According to ML-r²SCAN, I in Pt at 850 K has a grain boundary segregation free energy of -0.97 eV.